Estimates, from a fitted model

Columns: ML-estimated lattice parameter a [ångströms]; ML-estimated bulk modulus B [GPa]; ML-estimated coefficient of thermal conductivity [W/m·K]; ML-estimated enthalpy of formation from the elements [eV per atom]
AgNdTe2 [R-3m]: 6.05 45 0.95 -1.10
KNbO6Se [Fd-3m]: 9.0 51 1.99 -1.92
CsSbSr [P4/nmm]: 5.91 18 0.86 -0.92
Ag1.6Cs0.4BaV4O12 [P4/nbm]: 9.8 47 1.07 -2.28
Cl3EuH6O6Pb3 [P-3m1]: 6.6 35 1.45 -1.48
Si3Yb5 [I4/mcm]: 8.1 58 1.82 -0.70
RbYb1.8Y1.2F10 [P63mc]: 7.9 61 1.66 -4.13
Cd0.9Zn2.1N2 [Ia-3]: 7.3 130 5.1 0.04
IrNbTi [F-43m]: 5.56 230 19.8 -0.67
Fe3GeS2 [P63/mmc]: 4.39 100 3.48 -0.41
K0.95Ni1.86Se1.88F0.12 [I4/mmm]: 3.95 38 2.22 -0.68
Nb3S2 [I4/mmm]: 5.27 150 10.7 -0.87
Al3Ca3P5 [R-3c]: 7.9 64 4.05 -1.10
Cu2O0.96N0.04 [Pn-3m]: 4.51 110 4.80 -0.56
B2Hf2Tb [P4/mbm]: 4.95 130 23.1 -0.61
C6CuK2N6Pt [Fm-3m]: 10.7 29 1.64 -0.04
As2In6PtSi4 [R-3m]: 5.71 75 5.3 -0.23
Ir23N6 [Fm-3m]: 4.18 350 34.0 0.29
V1.1O0.4S1.6 [P-3m1]: 3.92 66 2.98 -1.29
As16Au10Ba5 [P63/m]: 6.4 48 1.21 -0.50
K3CuO2 [P42/mnm]: 8.0 33 1.62 -1.29
YbSi2Ru3 [P6/mmm]: 5.78 190 14.8 -0.65
EuIr2 [Fd-3m]: 7.6 180 11.1 -0.58
BGd3Tl [Pm-3m]: 4.76 60 4.27 -0.42
LuB4Ir4 [I41/acd]: 8.5 270 10.1 -0.53
Gd3FeAlS7 [P63]: 9.9 69 1.23 -1.85
PrSnZr [P4/nmm]: 4.43 68 5.7 -0.71
Cs3BO2 [P41212]: 7.8 20 0.79 -1.56
GaHO [P4/nmm]: 4.34 27 5.0 -1.21
eta-carbide-type OTi3Zn3: 10.1 150 5.3 -1.01
InMn4Zr [F-43m]: 5.93 120 6.2 -0.19
HILa [R-3m]: 4.08 32 7.5 -1.29